A fitted model's guesses for known or invented materials.

ML-r2SCAN run on V2NiPd6 (Fmmm, #69) finished: plasma frequency = 3.32 eV